Machine-learning estimates, not calculations

crystal; theory; remark; work of separation [J/m²]
rhombohedral Ni3S2(10-11)/antifluorite Na2O(110) interface; ML-predicted r²SCAN+rVV10; this method failed a lab check: work of separation; 0.9